{"compound": "orthorhombic Ag₂Cu₃Ga₅ZnTe₁₁", "space_group": "Ama2", "method": "ML-r2SCAN+rVV10", "modulus of rigidity (G) [GPa]": 22}
{"compound": "Ni3S8", "space_group": "R-3m", "method": "ML-r2SCAN meta-GGA", "modulus of rigidity (G) [GPa]": 41}
{"compound": "cubic Al₂Na₈O₇", "space_group": "Pa3̄", "method": "ML-r2SCAN meta-GGA", "modulus of rigidity (G) [GPa]": 35}
{"compound": "tetragonal Sn₂PdMg₈", "space_group": "P4/mmm", "method": "ML-r2SCAN meta-GGA", "modulus of rigidity (G) [GPa]": 26}